Machine-learning estimates for possibly hypothetical materials:

We ran ML-r2SCAN meta-GGA on trigonal SrTiTeO₆ [P312, trigonal] (at 300 K) and found that its lattice thermal conductivity κL for 100 nm grains is 4.22 W/m·K.

We ran ML-r2SCAN+rVV10 on monoclinic NiSiSe₃ [C2/m, monoclinic] (at 300 K) and found that its lattice thermal conductivity κL for 100 nm grains is 6.4 W/m·K.

We ran ML-r2SCAN+rVV10 on Mn2VO6 [C2/m] (at 300 K) and found that its lattice thermal conductivity κL for 100 nm grains is 14.1 W/m·K.

When orthorhombic KNaAl₂O(PO₄)₂ [Pnma, orthorhombic] (at 300 K) is calculated with ML-r2SCAN meta-GGA, the lattice thermal conductivity κL for 100 nm grains is 1.45 W/m·K.

When monoclinic ZnGaS₂ [P2₁, monoclinic] (at 300 K) is calculated with ML-r2SCAN meta-GGA, the lattice thermal conductivity κL for 100 nm grains is 2.87 W/m·K.

When In5AsP3S16 [P-1] (at 300 K) is calculated with ML-r2SCAN meta-GGA, the lattice thermal conductivity κL for 100 nm grains is 0.60 W/m·K.

We ran ML-r2SCAN meta-GGA on rhombohedral RBBF [R32, rhombohedral] (at 300 K) and found that its lattice thermal conductivity κL for 100 nm grains is 3.54 W/m·K.

We ran ML-r2SCAN meta-GGA on triclinic Ra₃(PSe₄)(PS₄) [P1̄, triclinic] (at 300 K) and found that its lattice thermal conductivity κL for 100 nm grains is 0.44 W/m·K.

We ran ML-r2SCAN meta-GGA on trigonal Y₃Lu₃W₃C₂O₂₂ [P3̄1c, trigonal] (at 300 K) and found that its lattice thermal conductivity κL for 100 nm grains is 1.80 W/m·K.

We ran ML-r2SCAN+rVV10 on MnAl2Se2S2 [C2] (at 300 K) and found that its lattice thermal conductivity κL for 100 nm grains is 3.94 W/m·K.

When LiIr2AlO6 [C2/c] (at 300 K) is calculated with ML-r2SCAN meta-GGA, the lattice thermal conductivity κL for 100 nm grains is 6.1 W/m·K.

When tetragonal Na₃VSe₄ [P4̄2₁c, tetragonal] (at 300 K) is calculated with ML-r2SCAN meta-GGA, the lattice thermal conductivity κL for 100 nm grains is 0.45 W/m·K.

When monoclinic Cu₂CdSiSeS₃ [Cm, monoclinic] (at 300 K) is calculated with ML-r2SCAN meta-GGA, the lattice thermal conductivity κL for 100 nm grains is 1.76 W/m·K.

We ran ML-r2SCAN meta-GGA on cubic MnIr₂S₄ [Fd3̄m, cubic] (at 300 K) and found that its lattice thermal conductivity κL for 100 nm grains is 9.7 W/m·K.

We ran ML-r2SCAN+rVV10 on orthorhombic scandium oxybromide [Pmmn, orthorhombic] (at 300 K) and found that its lattice thermal conductivity κL for 100 nm grains is 4.8 W/m·K.

We ran ML-r2SCAN+rVV10 on orthorhombic ordered BaSe₀.₂Te₀.₈ [Immm, orthorhombic] (at 300 K) and found that its lattice thermal conductivity κL for 100 nm grains is 3.34 W/m·K.

When orthorhombic germanium monosulfide [P2₁2₁2₁, orthorhombic] (at 300 K) is calculated with ML-r2SCAN meta-GGA, the lattice thermal conductivity κL for 100 nm grains is 1.78 W/m·K.

When Rb6Ba3Y2B4O20 [Pnnm] (at 300 K) is calculated with ML-r2SCAN meta-GGA, the lattice thermal conductivity κL for 100 nm grains is 0.84 W/m·K.

When Ca2MnSnO6 [P21/c] (at 300 K) is calculated with ML-r2SCAN+U, the lattice thermal conductivity κL for 100 nm grains is 4.7 W/m·K.

When orthorhombic ordered Sn₀.₂₅Si₀.₇₅O₂ [Immm, orthorhombic] (at 300 K) is calculated with ML-r2SCAN meta-GGA, the lattice thermal conductivity κL for 100 nm grains is 15.2 W/m·K.

We ran ML-r2SCAN meta-GGA on monoclinic CaAuGaO₄ [C2/c, monoclinic] (at 300 K) and found that its lattice thermal conductivity κL for 100 nm grains is 5.9 W/m·K.

When monoclinic C₄H₄KN₃O₅ [P2₁/c, monoclinic] (at 300 K) is calculated with ML-r2SCAN meta-GGA, the lattice thermal conductivity κL for 100 nm grains is 1.10 W/m·K.

When triclinic Fe₆PdBr₁₀ [P1̄, triclinic] (at 300 K) is calculated with ML-r2SCAN+rVV10, the lattice thermal conductivity κL for 100 nm grains is 0.81 W/m·K.

When hexagonal Mn₃SnO₈ [P6₃mc, hexagonal] (at 300 K) is calculated with ML-r2SCAN+U, the lattice thermal conductivity κL for 100 nm grains is 11.3 W/m·K.

When tetragonal Tl₂GeF₅ [P4/mmm, tetragonal] (at 300 K) is calculated with ML-r2SCAN+U, the lattice thermal conductivity κL for 100 nm grains is 0.65 W/m·K.

We ran ML-r2SCAN meta-GGA on CaAuGeSe3 [Cc] (at 300 K) and found that its lattice thermal conductivity κL for 100 nm grains is 0.46 W/m·K.

When rhombohedral calcium manganese pyrophosphate [R3̄m, rhombohedral] (at 300 K) is calculated with ML-r2SCAN+U, the lattice thermal conductivity κL for 100 nm grains is 2.04 W/m·K.

When monoclinic BaNbF₇ [P2₁/m, monoclinic] (at 300 K) is calculated with ML-r2SCAN meta-GGA, the lattice thermal conductivity κL for 100 nm grains is 0.83 W/m·K.

We ran ML-r2SCAN meta-GGA on monoclinic AgCuZnF₆ [C2/c, monoclinic] (at 300 K) and found that its lattice thermal conductivity κL for 100 nm grains is 1.82 W/m·K.

We ran ML-r2SCAN meta-GGA on monoclinic AgZn₂WO₆ [C2/c, monoclinic] (at 300 K) and found that its lattice thermal conductivity κL for 100 nm grains is 2.44 W/m·K.

We ran ML-r2SCAN meta-GGA on KNaGa2O(AsO4)2 [Ibam] (at 300 K) and found that its lattice thermal conductivity κL for 100 nm grains is 1.48 W/m·K.

When rhombohedral ordered CaTe₀.₅S₀.₅ [R3̄m, rhombohedral] (at 300 K) is calculated with ML-r2SCAN+rVV10, the lattice thermal conductivity κL for 100 nm grains is 3.57 W/m·K.